Estimated by a model fitted to DFT

Pm-3m TiRu(111) on P213 RhSi(111)
functional: ML-estimated r2SCAN+rVV10
work per unit area to separate the interface into two free surfaces: 4.8 J m-2

cobalt monosilicide (110) covered by TmAu(110)
functional: ML-estimated r2SCAN+rVV10
work per unit area to separate the interface into two free surfaces: 2.9 J m-2

silver indium oxide (01-12) covered by tin(110)
functional: ML-estimated r2SCAN+rVV10
remark: this method failed a lab check: work of separation
work per unit area to separate the interface into two free surfaces: 1 J m-2

pentatitanium trisilicide (0001) covered by iridium(111)
functional: ML-estimated r2SCAN+rVV10
work per unit area to separate the interface into two free surfaces: 5.8 J m-2

hafnium(0001) covered by niobium(110)
functional: ML-estimated r2SCAN+rVV10
work per unit area to separate the interface into two free surfaces: 4.2 J m-2

ditantalum silicide (101) covered by Zr3AlN(001)
functional: ML-estimated r2SCAN+rVV10
work per unit area to separate the interface into two free surfaces: 3.6 J m-2

Pm-3m NdZn(100) on Pnma Ir2Si(001)
functional: ML-estimated r2SCAN+rVV10
work per unit area to separate the interface into two free surfaces: 3.9 J m-2

Hf(0001) on Al2SiO5(001) (andalusite structure)
functional: ML-estimated r2SCAN+rVV10
remark: this method failed a lab check: a work of adhesion's change between two substrates
reversible work per unit area to separate the interface into two free surfaces: 2 J m-2